compound  method  free energy of segregation to grain boundaries [eV]
Ru host with Y solute at T = 750 K  ML-r²SCAN  -1.10
Mo host with Re solute at T = 550 K  ML-r²SCAN  -0.32
Au host with Ti solute at T = 450 K  ML-r²SCAN  -0.14
Co host with Ge solute at T = 750 K  ML-r²SCAN  -0.32
Al host with H solute at T = 450 K  ML-r²SCAN  -0.21
Al host with Se solute at T = 500 K  ML-r²SCAN  -0.92
Rh host with Pb solute at T = 800 K  ML-r²SCAN  -0.86
Ta host with Hf solute at T = 750 K  ML-r²SCAN  -0.44
Al host with N solute at T = 900 K  ML-r²SCAN  -0.31
Ru host with Ca solute at T = 900 K  ML-r²SCAN  -1.11
Ni host with Ru solute at T = 400 K  ML-r²SCAN  -0.23
F in Ag at 400 K  ML-r²SCAN  -0.66